Estimates, from a fitted model

Columns: ML-estimated elastic modulus [gigapascals]; ML-estimated thermal conductivity [W m⁻¹ K⁻¹]; ML-estimated atomic volume Ω [Å³]; ML-estimated melting point [K]
Ga0.8Co5.056Ni1.264W0.88 = 254, 13, 11.6, 1500
AlTa2N = 282, 25, 13.6, 2300
Ga3Se4 = 57, 2.0, 25, 1200
Bi2Nb3S6 = 79, 3.7, 22, 1500
Nb0.9As0.1N0.98 = 391, 12, 11.4, 2300
Zr0.7Nb0.3C0.87 = 410, 25, 12.9, 3300
Tb3CrB7 = 323, 9, 11.6, 2400
InGa2 = 37.1, 56, 21, 380